Estimates from a network trained on simulations for real and hypothetical materials

Formula; Functional; Remark; Energy of formation from the elements [eV/atom]
a-Ge0.23Sb0.35Te0.38Se0.04; ML-r²SCAN+rVV10; a learned potential made the glass; 0.06